A fitted model's guesses for materials that may not exist

[ML-r2SCAN+rVV10] Zn(0001) on WSi2(101) (molybdenum disilicide structure) (remark: this method failed a lab check): work of separation = 1.80 J/m²
[ML-r2SCAN+rVV10] orthorhombic Bi2LaK3S6 (P21212): formation energy = -1.35 eV/atom